Machine-learning estimates, not calculations

{"formula": "P-1 CaGe2O5(10-1) with a P6/mmm YGa2(0001) overlayer", "xc": "ML-predicted r2SCAN+rVV10", "remark": "this method failed a lab check: work of separation", "work of separation [J/m²]": 3.26}
{"formula": "Pnma BaCu2S2(001) with a P-6m2 MoC(10-10) overlayer", "xc": "ML-predicted r2SCAN+rVV10", "remark": "this method failed a lab check: work of separation", "work of separation [J/m²]": 2.02}
{"formula": "P63/mmc Sr(10-11) with a Pnma NiGe(011) overlayer", "xc": "ML-predicted r2SCAN+rVV10", "work of separation [J/m²]": 2.19}
{"formula": "P-6m2 ZrTe(10-10) with a Fm-3m Cu(110) overlayer", "xc": "ML-predicted r2SCAN+rVV10", "work of separation [J/m²]": 1.26}
{"formula": "Pm-3m Cu3Au(111) with a P63/mmc Hf2S(0001) overlayer", "xc": "ML-predicted r2SCAN+rVV10", "work of separation [J/m²]": 3.78}
{"formula": "Pnnm RuAs2(010) with a F-43m SiC(110) overlayer", "xc": "ML-predicted r2SCAN+rVV10", "work of separation [J/m²]": 2.46}
{"formula": "Pm-3m CoGa(110) on P63/mmc CaIn2P2(0001)", "xc": "ML-predicted r2SCAN+rVV10", "remark": "this method failed a lab check: work of separation", "work of separation [J/m²]": 2.12}
{"formula": "Fm-3m Cs2PbCl6(111) with a Pm-3m PrCd(100) overlayer", "xc": "ML-predicted r2SCAN+rVV10", "remark": "this method failed a lab check: work of separation", "work of separation [J/m²]": 1.98}
{"formula": "I-42d MgSiAs2(001) with a F-43m GaAs(110) overlayer", "xc": "ML-predicted r2SCAN+rVV10", "work of separation [J/m²]": 1.19}
{"formula": "P42/nmc ZrO2(100) with a P63/mcm Ti5Si3(10-10) overlayer", "xc": "ML-predicted r2SCAN+rVV10", "remark": "this method failed a lab check: work of separation", "work of separation [J/m²]": 2.87}
{"formula": "Pm-3m TmIn3(110) with an I4/mcm W5Si3(100) overlayer", "xc": "ML-predicted r2SCAN+rVV10", "work of separation [J/m²]": 2.48}
{"formula": "Pm-3m ScAl3(110) on P63/mmc Be(0001)", "xc": "ML-predicted r2SCAN+rVV10", "work of separation [J/m²]": 2.41}